Estimates for ideal, clean interfaces

Within ML-predicted r2SCAN+rVV10, NdPO4(001) on a Ca4Bi2O(001) substrate is found to have an ideal work of separation (W_sep) of 0.85 J/m². Co2AlSi2(0001) on a trigonal La2O3(01-11) substrate was studied in ML-predicted r2SCAN+rVV10 (remark: this method failed a lab check: work of separation), where its ideal work of separation (W_sep) equals 1.62 J/m².